Estimated by a model fitted to DFT

Q: What does ML-r2SCAN+rVV10 give for the Ir (111)/CoSi₂ (111) interface?
A: The work of separation (WoS) is 4.54 J m⁻².

Task: estimate the ML-r2SCAN+rVV10 result for the KNdTe₂ (101̄4)/K₂SnCl₆ (110) interface.
Answer: work of separation (WoS) 0.34 J m⁻²

Q: What does ML-r2SCAN+rVV10 give for the KSmS₂ (101̄4)/InGaP₂ (112) [zincblende (110)] interface?
A: The work of separation (WoS) is 0.57 J m⁻².

Task: estimate the ML-r2SCAN+rVV10 result for the NbIr (100)/hexagonal CdS (101̄0) interface (remark: this method failed a lab check: work of separation).
Answer: work of separation (WoS) 1.98 J m⁻²

Q: What does ML-r2SCAN+rVV10 give for the RbTmO₂ (101̄4)/CuGaSe₂ (101) interface?
A: The work of separation (WoS) is 0.61 J m⁻².

Task: estimate the ML-r2SCAN+rVV10 result for the Ni₃B (010)/CdF₂ (111) interface (remark: this method failed a lab check: work of separation).
Answer: work of separation (WoS) 1.32 J m⁻²

Q: What does ML-r2SCAN+rVV10 give for the WC (101̄0)/HfTe₃ (001) interface?
A: The work of separation (WoS) is 0.58 J m⁻².

Q: What does ML-r2SCAN+rVV10 give for the WC (101̄1)/PtCoO₂ (0001) interface?
A: The work of separation (WoS) is 6.49 J m⁻².

Q: What does ML-r2SCAN+rVV10 give for the HoTl (110)/TiRu (110) interface?
A: The work of separation (WoS) is 3.14 J m⁻².

Q: What does ML-r2SCAN+rVV10 give for the CaSO₄ (100)/La₂O₂S (0001) interface?
A: The work of separation (WoS) is 0.58 J m⁻².

Task: estimate the ML-r2SCAN+rVV10 result for the Fe₃Al (111)/BeTe (111)A interface (remark: this method failed a lab check: work of separation).
Answer: work of separation (WoS) 2.28 J m⁻²

Task: estimate the ML-r2SCAN+rVV10 result for Fm-3m LuS(100) on Cmcm ZrGe2(021).
Answer: work of separation (WoS) 1.5 J m⁻²

Task: estimate the ML-r2SCAN+rVV10 result for the CoGe (100)/SiS₂ (110) interface (remark: this method failed a lab check: work of separation).
Answer: work of separation (WoS) 0.53 J m⁻²

Task: estimate the ML-r2SCAN+rVV10 result for the Au (110)/GaAs (111)B interface (remark: this method failed a lab check: work of separation).
Answer: work of separation (WoS) 1.91 J m⁻²

Q: What does ML-r2SCAN+rVV10 give for the FePt (100)/RuGa₂ (010) interface (remark: this method failed a lab check: work of separation)?
A: The work of separation (WoS) is 3.39 J m⁻².

Task: estimate the ML-r2SCAN+rVV10 result for Pb(001) on SiO2(110) (rutile structure) (remark: this method failed a lab check: a work of adhesion's change between two substrates).
Answer: interfacial cleavage energy 0.5 J m⁻²

Task: estimate the ML-r2SCAN+rVV10 result for the Pb (001)/zircon-structured YPO₄ (100) interface (remark: this method failed a lab check: a work of adhesion's change between two substrates).
Answer: interfacial cleavage energy 0.38 J m⁻²

Task: estimate the ML-r2SCAN+rVV10 result for P-3m1 Ta2C(01-11) on Cmcm ScSi(001).
Answer: work of separation (WoS) 2.55 J m⁻²

Q: What does ML-r2SCAN+rVV10 give for P4/mmm MnPd(110) on Fd-3m HfW2(110)?
A: The work of separation (WoS) is 4.04 J m⁻².

Q: What does ML-r2SCAN+rVV10 give for the PdSb₂ (111)/Mg₂Sn (111) interface (remark: this method failed a lab check: work of separation)?
A: The work of separation (WoS) is 1.8 J m⁻².

Q: What does ML-r2SCAN+rVV10 give for I4/mmm In(001) on P-4m2 InGaSb2(001) [zincblende (100)] (remark: this method failed a lab check: work of separation)?
A: The work of separation (WoS) is 0.79 J m⁻².

Task: estimate the ML-r2SCAN+rVV10 result for the Na (110)/LiGa (111) interface.
Answer: work of separation (WoS) 0.59 J m⁻²

Task: estimate the ML-r2SCAN+rVV10 result for the RuAl (100)/TiSb₂ (101) interface.
Answer: work of separation (WoS) 4.72 J m⁻²

Task: estimate the ML-r2SCAN+rVV10 result for the RhTe (101̄0)/ZnSnP₂ (110) interface (remark: this method failed a lab check: work of separation).
Answer: work of separation (WoS) 1.28 J m⁻²

Q: What does ML-r2SCAN+rVV10 give for the Sn (110)/Ni₃Ge (111) interface?
A: The work of separation (WoS) is 2.52 J m⁻².

Q: What does ML-r2SCAN+rVV10 give for the Fe (110)/Ta₂N (101̄0) interface?
A: The work of separation (WoS) is 3.99 J m⁻².

Task: estimate the ML-r2SCAN+rVV10 result for the hexagonal C (0001)/Hf (101̄1) interface.
Answer: work of separation (WoS) 1.26 J m⁻²

Q: What does ML-r2SCAN+rVV10 give for the Li (110)/SrCuAs (101̄0) interface (remark: this method failed a lab check: work of separation)?
A: The work of separation (WoS) is 1.09 J m⁻².

Q: What does ML-r2SCAN+rVV10 give for the CaIr₂P₂ (101̄0)/CuGaS₂ (101) interface?
A: The work of separation (WoS) is 1.18 J m⁻².

Q: What does ML-r2SCAN+rVV10 give for the ScS (100)/GaP (110) interface (remark: this method failed a lab check: work of separation)?
A: The work of separation (WoS) is 1.01 J m⁻².

Q: What does ML-r2SCAN+rVV10 give for the Pt₂Si (100)/HoS (100) interface?
A: The work of separation (WoS) is 2.05 J m⁻².

Task: estimate the ML-r2SCAN+rVV10 result for the Au (111)/cubic NbN (100) interface.
Answer: work of separation (WoS) 1.88 J m⁻²